Estimates, from a fitted model

Columns: ML-estimated bandgap [eV]; ML-estimated total thermal conductivity [W/(m K)]; ML-estimated Debye temperature [kelvins]; ML-estimated melting point [K]
KAlSe2 3.54 1.6 191 1100
Yb4Ge3O9F5.97Cl0.03 4.54 3.5 412 1800
Cs2PtP2Se6 1.55 0.68 131 890
Nb2O4.75S0.25 2.95 2.1 459 1700
GaSCl 3.87 2.3 214 820
P3_121 Te0.95S0.05 0.40 1.5 152 670
CsZnCoF6 3.01 1.6 278 980
CsNiI2.99Br0.01 1.48 0.58 114 930
Re0.4F0.6Si2 0.78 10 480 1400
Cu0.01Bi1.99Sb0.01TeSe2 0.29 0.8 169 930
SrAg1.94Li0.06SnS4 1.63 0.61 198 1200
Ca2MnSi2S6O 3.58 1.4 328 1300
GaLi0.95Na0.05O4Zn2 3.97 11 458 1800
KBiTe2 0.58 0.78 166 1000
ZrAs2O6 4.76 4.2 349 1300
Rb2RuBr6 1.49 0.58 121 760
Ge2TeS 0.85 1.0 201 840
Ge0.31Sn0.69O2 3.87 37 588 1800
KGdSe2 3.10 2.3 226 1700
Ce2TiSe6 0.46 0.9 235 1600
K4Mg3In2Si2Te12 1.70 0.58 153 970
Tl5Se5Br 1.24 0.30 118 670
Pb0.97Ba0.03O2 1.68 8 296 1400
Pb0.7Ag0.3S 0.94 0.58 165 1000